Properties predicted by machine learning (not simulated directly).

4H-SiC/a-Si0.6Ba0.4O1.6 interface
functional: ML-r2SCAN with hybrid band edges
remark: a learned potential made the glass; this method failed a lab check
conduction-band offset ΔEc (Si0.6Ba0.4O1.6 minus 4H-SiC): 1.75 eV

4H-SiC/a-Al0.9Nb0.1Se1.6 interface
functional: ML-r2SCAN with hybrid band edges
remark: a learned potential made the glass; this method failed a lab check
conduction-band offset ΔEc (Al0.9Nb0.1Se1.6 minus 4H-SiC): 0.58 eV

amorphous Be0.8Sr0.2O1.1 on GaN
functional: ML-r2SCAN with hybrid band edges
remark: a learned potential made the glass; this method failed a lab check
conduction-band offset ΔEc (Be0.8Sr0.2O1.1 minus GaN): 2.35 eV

amorphous Ga0.7Sc0.3O1.09N0.27 on GaN
functional: ML-r2SCAN with hybrid band edges
remark: a learned potential made the glass; this method failed a lab check
conduction-band offset ΔEc (Ga0.7Sc0.3O1.09N0.27 minus GaN): 0.65 eV